Estimated by a model fitted to DFT

## orthorhombic Si2N2O, nearest-neighbour pair of a single Cr interstitial and the Y-on-Si substitution
ML-predicted HSE06 results
E_B (neutral): 3.74 eV

## 3C-SiC (space group F-43m), Be_i defect and Fe at an interstitial site side by side
surrogate HSE06 results
neutral complex dissociation energy: 0.79 eV

## TaC (space group Fm-3m), Nb hopping via vacancies, rock-salt, on C's site, paired with a vacancy of C
ML-estimated r2SCAN results
migration barrier: 4.32 eV

## baddeleyite (ZrO2), Hf-on-Zr substitution paired with the As_Zr substitutional defect at nearest-neighbour distance
ML-HSE06 results
binding energy evaluated at mid-gap: 0.03 eV

## zircon-type ZrSiO4, Sn occupying one Zr site as a nearest neighbour of an empty Si lattice site
ML-estimated HSE06 results
remark: shallow levels aren't counted
ε(-1/-4) referenced to the valence band edge: 2.95 eV

## C (space group Fd-3m), interstitial C with the O_C substitutional defect as its nearest neighbour
ML-HSE06 results
complex binding energy, O_C(-1) + C_i(0) → O_C–C_i(-1): 5.74 eV

## zinc-blende GaP, nearest-neighbor pair of tin replacing a gallium atom and magnesium replacing a gallium atom
ML-HSE06 results
pair binding energy for a Fermi level at the valence band's top: 0.34 eV

## α-quartz SiO2, 1NN complex of As occupying one Si site with interstitial Li
ML-estimated HSE06 results
binding energy of the +2 complex: -1.31 eV